- Ba₂YMn₃O₇ (Pmmm): ML-r2SCAN, quasi-harmonic to first order mean linear thermal expansion coefficient at 300 K from r2SCAN 13 ×10⁻⁶ K⁻¹
- NaSbO₃/SrTi₀.₂₅Ge₀.₇₅O₃ interface on a (001) GdScO₃ substrate: an ML model of a dielectric-dependent hybrid+SOC (remark: this method failed a lab check) valence band offset of NaSbO₃ with respect to SrTi₀.₂₅Ge₀.₇₅O₃ -0.9 eV